orthorhombic BaSiO₃, Au replacing Si by ML-r²SCAN, against HSE06's band edges -> defect's deepest level, from the nearer band edge 2.6 eV
AgAsS₂ in R-3, No. 148, Ge replacing S by ML-r²SCAN, against HSE06's band edges -> defect's deepest level, from the nearer band edge 1.1 eV
Rb₂Zn₂O₃ in P2₁/m, No. 11, Fe replacing Zn by ML-r²SCAN, against HSE06's band edges -> defect's deepest level, from the nearer band edge 0.9 eV
Bi₂CrO₆ in Aea2, No. 41, Ba interstitial by ML-r²SCAN, against HSE06's band edges -> defect's deepest level, from the nearer band edge 0.9 eV
Be2SeS in I-42d, P on S's site by ML-r²SCAN, against HSE06's band edges -> defect's deepest level, from the nearer band edge 1.2 eV
ZrSnO₄ in Cmmm, No. 65, Cu interstitial by ML-r²SCAN, against HSE06's band edges -> defect's deepest level, from the nearer band edge 1.4 eV
Hg2Nb2O7 in C2/c, Ga on Nb's site by ML-r²SCAN, against HSE06's band edges -> defect's deepest level, from the nearer band edge 1.2 eV
HfO₂ in P2₁/c, No. 14, Lu replacing Hf by ML-r²SCAN, against HSE06's band edges -> defect's deepest level, from the nearer band edge 0.8 eV
GeSiO₄ in P3₁21, No. 152, Ni replacing Si by ML-r²SCAN, against HSE06's band edges -> defect's deepest level, from the nearer band edge 3.0 eV
In12SnO20 in I23, interstitial Ni by ML-r²SCAN, against HSE06's band edges -> defect's deepest level, from the nearer band edge 0.7 eV
AgAuAl₂O₄ in P-6m2, No. 187, N replacing O by ML-r²SCAN, against HSE06's band edges -> defect's deepest level, from the nearer band edge 0.33 eV
ZnIn₂SnO₆ in R3, No. 146, Sb replacing Sn by ML-r²SCAN, against HSE06's band edges -> defect's deepest level, from the nearer band edge 0.28 eV
Zr₃CO₈ in C222, No. 21, Sc replacing Zr by ML-r²SCAN, against HSE06's band edges -> defect's deepest level, from the nearer band edge 1.1 eV
Cd₂SiGeP₄ in P2₁, No. 4, B replacing Ge by ML-r²SCAN, against HSE06's band edges -> defect's deepest level, from the nearer band edge 0.30 eV
ScNbO4 in P2/c, Mg on Sc's site by ML-r²SCAN, against HSE06's band edges -> defect's deepest level, from the nearer band edge 0.9 eV
ZnB2GeN4 in I-42m, interstitial Cu by ML-r²SCAN, against HSE06's band edges -> defect's deepest level, from the nearer band edge 0.9 eV
CuHg2AlTe4 in I-4, interstitial H by ML-r²SCAN+rVV10, against HSE06's band edges -> defect's deepest level, from the nearer band edge 0.31 eV
Zn₂SiO₄ in R-3, No. 148, Al replacing Si by ML-r²SCAN, against HSE06's band edges -> defect's deepest level, from the nearer band edge 1.9 eV
MgTe in P6₃/mmc, No. 194, Bi replacing Te by ML-r²SCAN+rVV10, against HSE06's band edges -> defect's deepest level, from the nearer band edge 0.5 eV
LaV₃O₉ in P2₁/m, No. 11, N replacing O by ML-r²SCAN, against HSE06's band edges -> defect's deepest level, from the nearer band edge 2.1 eV
Bi2Se2Cl7 in P4/n, S on Cl's site by ML-r²SCAN+rVV10, against HSE06's band edges -> defect's deepest level, from the nearer band edge 1.1 eV
BiNbO₄ in P-1, No. 2, Th replacing Bi by ML-r²SCAN, against HSE06's band edges -> defect's deepest level, from the nearer band edge 0.6 eV
Cu₂CdGeSe₃S in Cm, No. 8, S self-interstitial by ML-r²SCAN+rVV10, against HSE06's band edges -> defect's deepest level, from the nearer band edge 0.26 eV
SnS in Cmcm, No. 63, F interstitial by ML-r²SCAN+rVV10, against HSE06's band edges -> defect's deepest level, from the nearer band edge 0.12 eV